Neural-network predictions for real and hypothetical materials:

Q: What does ML-r2SCAN give for intermetallic Sc₄Zr₂In₅ [P2/m]?
A: The ρλ along the most favorable axis is 17 ×10⁻¹⁶ Ω m².

Q: What does ML-r2SCAN give for intermetallic Y₃In₂Zn₄ [C2/m]?
A: The elastic constant C12 is 45 GPa.

Task: estimate the ML-r2SCAN+rVV10 result for Sc₄V₄Sn₂Te₁₁ (scandium vanadium tin telluride) [P2/m].
Answer: interband contribution to ε_2 at 1.5 eV 8

Q: What does ML-r2SCAN and HSE06 give for Ba₂MgSe₂F₂ [P4̄m2]?
A: The highest e_31,f under substrate clamping is 0.08 C/m².